Properties predicted by machine learning for possibly hypothetical materials:

Formula & Symmetry & Method & Result \\
\hline
Sr2Pd4In3 & Cmce & ML-r2SCAN & ħω_p 3.56 eV \\
Be$_2$PtFe & #139 & ML-r2SCAN & ħω_p 5.32 eV \\
La5GeAu4 & P4/mmm & ML-r2SCAN & ħω_p 3.98 eV \\
KAg2In3 & P4/mmm & ML-r2SCAN & ħω_p 5.83 eV \\
Bi$_3$RhCa$_3$ & #63 & ML-r2SCAN & ħω_p 2.64 eV \\
Ag$_4$SrGe$_2$ & #65 & ML-r2SCAN & ħω_p 5.73 eV \\
AlGaAg$_2$Sr & #129 & ML-r2SCAN & ħω_p 5.40 eV \\
Rb$_3$Se$_7$ & #65 & ML-r2SCAN & Drude plasma frequency calculated with r2SCAN 2.11 eV \\
Mo$_6$Fe$_2$Sc$_3$MgCa$_6$ & #1 & ML-r2SCAN & ħω_p 1.75 eV \\
ordered Ga$_{0.625}$In$_{0.125}$Al$_{0.25}$ & #139 & ML-r²SCAN, from the Fermi surface & ⟨ω$_p$⟩ 9.82 eV \\
Zr7Ga6Ge6Sb2P3 & P-31m & ML-r2SCAN & ħω_p 3.36 eV \\
Ru$_2$Y$_3$La$_2$ & #15 & ML-r²SCAN, from the Fermi surface & ⟨ω$_p$⟩ 2.03 eV \\
Sr3Ag3Zn & C2/m & ML-r2SCAN & ħω_p 3.10 eV \\
Zn$_2$Cu$_4$Hf$_3$ & #12 & ML-r2SCAN & ħω_p 4.27 eV \\
PdMo$_6$Fe$_{12}$Sc$_2$C$_6$ & #2 & ML-r2SCAN & ħω_p 1.60 eV \\
La2Pt2Al & P4/mbm & ML-r2SCAN & ħω_p 3.81 eV \\